Properties predicted by machine learning for possibly hypothetical materials

[ML-r²SCAN] CaRuGe2 (Pmma): reflectance at a wavelength of 450 nm = 43.3 %
[ML-r2SCAN with HSE06 band edges] thorium oxyselenide (ThOSe) (P4/nmm), hydrogen interstitial defect, defect formation energy minimized over growth conditions (remark: further charges may be stable): charge-state +1 formation energy (EF at the VB maximum) = 1.04 eV